crystal & symmetry & functional & result \\
\hline
iron aluminum oxide Fe4Al2O9 & Cm & ML-r²SCAN & tensile modulus 222 GPa \\
Ca-Ga-Ni compound CaGa2Ni2 & I4/mmm & ML-r²SCAN & spectral width of the indefinite-permittivity range 0.00 eV \\